# Output of a DFT surrogate for known or invented materials (not simulated directly)

ML-r2SCAN+rVV10 with HSE06 band edges run on Cu(110)/1L WSe2 (remark: this method failed a lab check) finished: φBn = 0.63 eV
ML-r2SCAN+rVV10 with HSE06 band edges run on CuZn(110)/1L MoTe2 (remark: this method failed a lab check) finished: φBn = 0.49 eV
ML-r2SCAN+rVV10 with HSE06 band edges run on Tl(0001)/1L MoSe2 (remark: this method failed a lab check) finished: φBn = 0.36 eV
ML-r2SCAN+rVV10 with HSE06 band edges run on monolayer PtSe2 on CuZn(110) (remark: this method failed a lab check) finished: φBn = 0.89 eV
ML-r2SCAN+rVV10 with HSE06 band edges run on VN(100)/1L PtSe2 (remark: this method failed a lab check) finished: φBn = 0.52 eV
ML-r2SCAN+rVV10 with HSE06 band edges run on Sn(101)/1L WSi2N4 (remark: this method failed a lab check) finished: φBn = 1.09 eV
ML-r2SCAN+rVV10 with HSE06 band edges run on TaC(100)/1L MoS2 (remark: this method failed a lab check) finished: φBn = 0.20 eV
ML-r2SCAN+rVV10 with HSE06 band edges run on Ir(110)/1L BiOCl (remark: this method failed a lab check) finished: φBn = -0.23 eV
ML-r2SCAN+rVV10 with HSE06 band edges run on Sc(0001)/1L WSe2 (remark: this method failed a lab check) finished: φBn = 0.69 eV
ML-r2SCAN+rVV10 with HSE06 band edges run on graphite/1L BiOCl (remark: this method failed a lab check) finished: φBn = -0.01 eV
ML-r2SCAN+rVV10 with HSE06 band edges run on Td-WTe2/1L MoTe2 (remark: this method failed a lab check) finished: φBn = 0.97 eV
ML-r2SCAN+rVV10 with HSE06 band edges run on RuAl(110)/1L GaS (remark: this method failed a lab check) finished: φBn = 0.89 eV
ML-r2SCAN+rVV10 with HSE06 band edges run on TiS2/1L Bi2Te3 (remark: this method failed a lab check) finished: φBn = 0.45 eV
ML-r2SCAN+rVV10 with HSE06 band edges run on Cu3Au(111)/1L WSSe (S side down) (remark: this method failed a lab check) finished: φBn = 0.47 eV
ML-r2SCAN+rVV10 with HSE06 band edges run on Mo(110)/1L GaS (remark: this method failed a lab check) finished: φBn = 0.82 eV
ML-r2SCAN+rVV10 with HSE06 band edges run on monolayer SnSe2 on Ir(111) (remark: this method failed a lab check) finished: φBn = 0.11 eV
ML-r2SCAN+rVV10 with HSE06 band edges run on monolayer α-In2Se3 (tetrahedral In down) on Pd(100) (remark: this method failed a lab check) finished: φBn = 0.42 eV
ML-r2SCAN+rVV10 with HSE06 band edges run on TiC(100)/1L MoSi2N4 (remark: this method failed a lab check) finished: φBn = 0.77 eV
ML-r2SCAN+rVV10 with HSE06 band edges run on monolayer MoTe2 on 1T-TaS2 (remark: this method failed a lab check) finished: φBn = 1.16 eV
ML-r2SCAN+rVV10 with HSE06 band edges run on Rh(100)/1L SnSe (remark: this method failed a lab check) finished: φBn = 0.42 eV
ML-r2SCAN+rVV10 with HSE06 band edges run on W(100)/1L α-In2Se3 (octahedral In down) (remark: this method failed a lab check) finished: φBn = 0.07 eV
ML-r2SCAN+rVV10 with HSE06 band edges run on Ta2Se/1L GaSe (remark: this method failed a lab check) finished: φBn = 0.50 eV
ML-r2SCAN+rVV10 with HSE06 band edges run on Ga(010)/1L SnS (remark: this method failed a lab check) finished: φBn = 0.89 eV
ML-r2SCAN+rVV10 with HSE06 band edges run on monolayer SnO on Cu(100) (remark: this method failed a lab check) finished: φBn = 1.59 eV